Machine-learning estimates, not calculations

HfO2 (space group Pca21), B_i^-3, polar orthorhombic by ML-r2SCAN => activation energy for migration 1.32 eV